Rough figures, taken from calculations and perturbed at random

With approximate HSE, we obtain for a nearest-neighbor Si_Hf–La_Hf pair in monoclinic HfO₂ in #14 (remark: the host may rearrange around La_Hf–Si_Hf(+2); the host may rearrange around La_Hf(+1)) a pair binding energy for La_Hf[1+] + Si_Hf[1+] -> (La_Hf-Si_Hf)[2+] (energy cost of separating the pair) of 1.32 eV.